Crystal, Space group, Functional, Formation energy [eV per atom]
Y3As3Pd7, "Fddd, no. 70", ML-r2SCAN+rVV10, -0.96
KTh2Si6N11, "P4bm, no. 100", ML-r²SCAN, -1.41
MgNbPd6, "P4/mmm, no. 123", ML-r²SCAN, -0.51
NaLaSn3, "Cmcm, no. 63", ML-r²SCAN, -0.50
K3Ta13P2PtW3, "P4/mmm, no. 123", ML-r2SCAN+rVV10, -0.18
K3Ac2NpTe6, "C2/m, no. 12", ML-r2SCAN+rVV10, -1.66
LiTiCu3B2SeS5, P-1, ML-r²SCAN, -0.73
BeInCuPt, "P4/mmm, no. 123", ML-r²SCAN, -0.27
Ac4ZrC4, "P-1, no. 2", ML-r²SCAN, -0.18
SnCl2, "Fm-3m, no. 225", ML-r²SCAN, -1.14
Fe3Cu3Rh2, "Amm2, no. 38", ML-r²SCAN, -0.05
V2CrH6, "Immm, no. 71", ML-r²SCAN, -0.16